Machine-learning estimates, not calculations

ML-predicted r²SCAN+rVV10 run on film of TaO₂(110) (P4₂/mnm) on Ta(110) (Im3̄m) finished: work of separation = 2.9 J/m²